Output of a DFT surrogate for known or invented materials:

crystal	symmetry	theory	conduction-band effective mass [m_0]
TiSnWO7	P21	ML-r2SCAN+rVV10	1.3
Cu4FeGa3Sc8O24	P4_2/mnm	ML-r2SCAN+U	8